Formula; Space group; System; Method; γ_surf [J/m^2]
CaBe₃Se₄ (210); P4̄3m; -; ML-r2SCAN+rVV10; 0.57
BaSr₂MnAsHF₄ (112̄0); R3m; -; ML-r²SCAN; 0.61
Ba2Pt6SiB; R-3m; (0001) surface; ML-r²SCAN; 0.89
BaRhZn₂Pt₂ (0001); P3̄m1; -; ML-r²SCAN; 0.96
AlSb(BO3)2; C2; (10-1) surface; ML-r²SCAN; 0.86
Hf₄Mg₃Zr₂W₃C₁₂ (112̄0); R3m; -; ML-r²SCAN; 2.53
NaBaAlTeO6; F-43m; (311) surface; ML-r²SCAN; 1.14
Co₃In₄ (101̄7); R3̄m; -; ML-r²SCAN; 1.04
Cu₂ZnSi (101̄4); R3̄m; -; ML-r2SCAN+rVV10; 1.04
OsIr (010); Pmma; -; ML-r²SCAN; 3.12
Ca8Sn2Te9; R-3m; (0001) surface; ML-r²SCAN; 0.16
Be₁₃InAsS₁₃ (112̄0); R3; -; ML-r²SCAN; 0.62
Pd₂CuAu (110); P4/mmm; -; ML-r2SCAN+rVV10; 1.82
Sc3TiC4; C2/m; (101) surface; ML-r²SCAN; 1.48
Nb₂B (001); I4/mcm; -; ML-r²SCAN; 2.82
ScNbB₄ (112); Immm; -; ML-r²SCAN; 2.89